Learned estimates of DFT results for real and hypothetical materials.

When the a-Mg0.8Ta0.2O1.3–indium phosphide interface is calculated with ML-r²SCAN with hybrid band edges (remark: a learned potential made the glass; this method failed a lab check), the electron injection barrier is 2.49 eV.
We ran ML-r²SCAN with hybrid band edges on the a-Ga0.9Pr0.1O1.5–4H-SiC interface (remark: a learned potential made the glass; this method failed a lab check; 4f levels left out) and found that its electron injection barrier is -0.80 eV.
We ran ML-r²SCAN with hybrid band edges on the a-Zr0.7Ga0.3O1.85–gallium nitride interface (remark: a learned potential made the glass; this method failed a lab check) and found that its electron injection barrier is 1.43 eV.
We ran ML-r²SCAN with hybrid band edges on the a-Nd0.6Al0.4O1.5–gallium nitride interface (remark: a learned potential made the glass; this method failed a lab check; 4f levels left out) and found that its electron injection barrier is 1.82 eV.
When the a-Dy0.6Ga0.4O1.5–monolayer tungsten disulfide interface is calculated with ML-r²SCAN with hybrid band edges (remark: a learned potential made the glass; this method failed a lab check; 4f levels left out), the electron injection barrier is 2.07 eV.
When amorphous Zr0.6Pr0.4O1.8 on 4H-SiC is calculated with ML-r²SCAN with hybrid band edges (remark: a learned potential made the glass; this method failed a lab check; 4f levels left out), the electron injection barrier is 0.28 eV.
We ran ML-r²SCAN with hybrid band edges on amorphous Nb2O5 on monolayer MoTe2 (remark: a learned potential made the glass; this method failed a lab check) and found that its electron injection barrier is -0.29 eV.
We ran ML-r²SCAN with hybrid band edges on the a-La0.7Sc0.3O1.5–SiGe3 interface (remark: a learned potential made the glass; this method failed a lab check) and found that its electron injection barrier is 2.51 eV.
We ran ML-r²SCAN with hybrid band edges on the a-Y0.7Sc0.3O1.5–InGaAs2 interface (remark: a learned potential made the glass; this method failed a lab check) and found that its electron injection barrier is 2.68 eV.
When the a-B2O3–gallium nitride interface is calculated with ML-r²SCAN with hybrid band edges (remark: a learned potential made the glass; this method failed a lab check), the electron injection barrier is 4.70 eV.
We ran ML-r²SCAN with hybrid band edges on amorphous B0.6Si0.4O1.7 on InGaP2 (remark: a learned potential made the glass; this method failed a lab check) and found that its electron injection barrier is 4.30 eV.
When the a-In2O3–SiGe interface is calculated with ML-r²SCAN with hybrid band edges (remark: a learned potential made the glass; this method failed a lab check), the electron injection barrier is -1.35 eV.
We ran ML-r²SCAN with hybrid band edges on the a-La0.9Y0.1O0.91N0.39–indium antimonide interface (remark: a learned potential made the glass; this method failed a lab check) and found that its electron injection barrier is 2.05 eV.
We ran ML-r²SCAN with hybrid band edges on amorphous Nb0.8Y0.2O2.3 on Ga2AsP (remark: a learned potential made the glass; this method failed a lab check) and found that its electron injection barrier is 0.34 eV.
When the a-Hf0.7Sc0.3O1.85–monolayer molybdenum ditelluride interface is calculated with ML-r²SCAN with hybrid band edges (remark: a learned potential made the glass; this method failed a lab check), the electron injection barrier is 1.93 eV.
We ran ML-r²SCAN with hybrid band edges on the a-Nb2O5–indium phosphide interface (remark: a learned potential made the glass; this method failed a lab check) and found that its electron injection barrier is 1.23 eV.
When the a-Dy2O3–gallium phosphide interface is calculated with ML-r²SCAN with hybrid band edges (remark: a learned potential made the glass; this method failed a lab check; 4f levels left out), the electron injection barrier is 1.03 eV.
When the a-Al0.6Si0.4S1.7–gallium nitride interface is calculated with ML-r²SCAN with hybrid band edges (remark: a learned potential made the glass; this method failed a lab check), the electron injection barrier is 2.26 eV.
When the a-Si2Y2O7–SiGe3 interface is calculated with ML-r²SCAN with hybrid band edges (remark: a learned potential made the glass; this method failed a lab check), the electron injection barrier is 3.01 eV.
We ran ML-r²SCAN with hybrid band edges on amorphous Si0.9Zn0.1O1.9 on InSb (remark: a learned potential made the glass; this method failed a lab check) and found that its electron injection barrier is 4.39 eV.
We ran ML-r²SCAN with hybrid band edges on the a-Si0.6Al0.4O1.8–monolayer tungsten disulfide interface (remark: a learned potential made the glass; this method failed a lab check) and found that its electron injection barrier is 2.34 eV.
We ran ML-r²SCAN with hybrid band edges on the a-Sn0.9Ta0.1O2.05–monolayer molybdenum diselenide interface (remark: a learned potential made the glass; this method failed a lab check) and found that its electron injection barrier is -1.49 eV.
When the a-BN–gallium nitride interface is calculated with ML-r²SCAN with hybrid band edges (remark: a learned potential made the glass; this method failed a lab check), the electron injection barrier is 3.18 eV.
We ran ML-r²SCAN with hybrid band edges on the a-Hf0.7B0.3O1.59N0.18–gallium nitride interface (remark: a learned potential made the glass; this method failed a lab check) and found that its electron injection barrier is 2.10 eV.
When the a-Al0.5Sr0.5O0.76N0.33–4H-SiC interface is calculated with ML-r²SCAN with hybrid band edges (remark: a learned potential made the glass; this method failed a lab check), the electron injection barrier is 0.04 eV.
When the a-Si0.8Sr0.2O1.8–4H-SiC interface is calculated with ML-r²SCAN with hybrid band edges (remark: a learned potential made the glass; this method failed a lab check), the electron injection barrier is 2.42 eV.
When amorphous Be2Y2O5 on GaN is calculated with ML-r²SCAN with hybrid band edges (remark: a learned potential made the glass; this method failed a lab check), the electron injection barrier is 1.93 eV.
When the a-Si2Dy2O7–4H-SiC interface is calculated with ML-r²SCAN with hybrid band edges (remark: a learned potential made the glass; this method failed a lab check; 4f levels left out), the electron injection barrier is 1.59 eV.
When amorphous Nb0.9Sm0.1O2.4 on GaN is calculated with ML-r²SCAN with hybrid band edges (remark: a learned potential made the glass; this method failed a lab check; 4f levels left out), the electron injection barrier is 0.87 eV.
We ran ML-r²SCAN with hybrid band edges on the a-Hf0.8Mg0.2O1.8–germanium interface (remark: a learned potential made the glass; this method failed a lab check) and found that its electron injection barrier is 2.81 eV.
When the a-Hf0.6Zn0.4S0.97N0.42–silicon interface is calculated with ML-r²SCAN with hybrid band edges (remark: a learned potential made the glass; this method failed a lab check), the electron injection barrier is 0.93 eV.
When the a-Ti0.8Al0.2O1.9–silicon interface is calculated with ML-r²SCAN with hybrid band edges (remark: a learned potential made the glass; this method failed a lab check), the electron injection barrier is 0.17 eV.